# Estimates from a network trained on simulations for possibly hypothetical materials

[ML-r2SCAN with HSE06 band edges] ZrIr₃ deposited on F-terminated diamond (111) (remark: this method failed a lab check): E_c − E_F at the interface = 0.69 eV
[ML-r²SCAN] Hf₂Al₂HgPd (space group #166): formation energy = -0.48 eV atom⁻¹
[an ML model of a dielectric-dependent hybrid with spin–orbit coupling] KNbO₃/Ba₀.₅Ca₀.₅Zr₀.₂₅Hf₀.₇₅O₃ interface, coherently strained to (001)-oriented SrZr₀.₇₅Sn₀.₂₅O₃ (remark: this method failed a lab check): conduction band offset (Ba₀.₅Ca₀.₅Zr₀.₂₅Hf₀.₇₅O₃ relative to KNbO₃) = 2.56 eV
[ML-r²SCAN] largely disordered AlAu gate electrode on a-Al₂O₃, with 2 O/nm² at the interface (remark: a learned potential made the glass; this method failed a lab check): effective work function (EWF) = 4.03 eV
[ML-r²SCAN] glassy Ni₅₅Ir₃₀P₁₅ (at.%) (remark: a learned potential made the glass): formation energy E_f = -0.08 eV atom⁻¹
[ML-r²SCAN] amorphous SiO₂/HfO₂ with a mixed-oxide dipole layer (50% Sr, 50% Ta, 10.9×10¹⁴ cations/cm²) (remark: a learned potential made the glass; this method failed a lab check; the HfO2 is largely crystalline): V_t shift = -0.639 V
[ML-r2SCAN+U] Ba2Ti13O22 (space group P21): incompressibility = 163 GPa
[ML-r²SCAN] SrY₃Si₅ (space group #63), (001)-oriented surface: surface formation energy = 0.88 J m-2
[ML-r²SCAN] W with Nb in solid solution (500 K): grain boundary segregation free energy = -0.36 eV
[ML-r2SCAN+rVV10] Sc₂SiS (space group #166), neutral sulfur monovacancy, S-rich limit: ΔE_f = 4.95 eV
[ML-r²SCAN] Au₃Sn₂Ge (space group #36): modulus of elasticity in shear = 19.3 GPa
[ML-r²SCAN] crystalline Ti3WC4 on amorphous ZrO2 (remark: a learned potential made the glass; this method failed a lab check): effective work function (EWF) = 4.13 eV